Learned estimates of DFT results (not simulated directly).

ML-r2SCAN gives crystalline Hf3TiC4 on amorphous HfO2 with 2 O/nm² between them (remark: a learned potential made the glass) an unrelaxed W_ad of 3.9 J/m².
ML-r2SCAN predicts that monoclinic W2TaBSi5 in C2 has a modulus of rigidity (G) of 181 GPa.
ML-r2SCAN predicts that a-Sb0.45Ge0.22Ti0.21Se0.12 (remark: a learned potential made the glass) has a zero-frequency dielectric constant of 30.
ML-r2SCAN+rVV10 with HSE06 band edges gives Fe(110) on YAlO3(001) (orthorhombic perovskite structure) an electron Schottky barrier of 3.2 eV.